Estimates, from a fitted model

For each compound: ML-estimated band-gap energy [eV]; ML-estimated Debye temperature [K]; ML-estimated shear modulus [GPa]; ML-estimated Young's modulus [GPa]; ML-estimated enthalpy of formation from the elements [eV/atom]
SrMgTi2O6 3.38, 590, 109, 270, -3.37
Li0.669Ga5.503Cu0.223Se7.605 2.15, 237, 20.5, 53, -0.82
Ga2Hg0.03Zn0.97S4 3.47, 328, 30.1, 78, -0.96
ZnBaSeO 3.33, 252, 30.8, 78, -2.03
Cd0.93Hg0.07Se 1.44, 179, 15.6, 43, -0.69
LiNdTeS 2.14, 239, 23.7, 59, -1.78
Ca6TeO5 4.33, 440, 50, 120, -3.02
ErGa3S6 2.82, 286, 25.9, 68, -1.29